Estimated by a model fitted to DFT

With estimated r2SCAN+rVV10, we obtain for F-43m CdTe(111)A on R-3 Te4O9(0001) a work per unit area to separate the interface into two free surfaces of 0.4 J m-2.

With estimated r2SCAN+rVV10, we obtain for cubic TaN(100) grown on B27-TiB(001) a work per unit area to separate the interface into two free surfaces of 5.5 J m-2.

Calculations on orthorhombic LaRh(010) grown on tetragonal Mo2B(001) with estimated r2SCAN+rVV10 yield a work per unit area to separate the interface into two free surfaces of 3 J m-2.

Calculations on rock-salt NdTe(100) grown on rhombohedral Ni3Se2(01-12) with estimated r2SCAN+rVV10 yield a work per unit area to separate the interface into two free surfaces of 1.3 J m-2.